Ca3Y2In2Ni2 [#12] | ML-r²SCAN | plasmonic quality −ε1/ε2 at 633 nm 0.29
Ti4In3Sn [Im-3m] | ML-r²SCAN | plasmonic quality −ε1/ε2 at 633 nm 0.00
Au7ZnIn2Sb2 [I4/mmm] | ML-r²SCAN | plasmonic quality −ε1/ε2 at 633 nm 1.22
Mg2Al2Zn5 [#111] | ML-r²SCAN | plasmonic quality −ε1/ε2 at 633 nm 0.90
SrAgAl3 [#63] | ML-r²SCAN | plasmonic quality −ε1/ε2 at 633 nm 0.25
Ge4Zn2OY [#166] | ML-r²SCAN | plasmonic quality −ε1/ε2 at 633 nm 0.02
SrPtCu11 [C2/m] | ML-r²SCAN | plasmonic quality −ε1/ε2 at 633 nm 0.66
V7Zn [Pm-3] | ML-r²SCAN | plasmonic quality −ε1/ε2 at 633 nm 0.20
La2BiAu2 [#127] | ML-r²SCAN | plasmonic quality −ε1/ε2 at 633 nm 0.18
Sr3Cu3As4P2 [#42] | ML-r²SCAN | plasmonic quality −ε1/ε2 at 633 nm 0.01
Zr6NiTe2 [P-62m] | ML-r²SCAN | plasmonic quality −ε1/ε2 at 633 nm 0.04
Ge2SbS [#166] | ML-r²SCAN | plasmonic quality −ε1/ε2 at 633 nm 0.22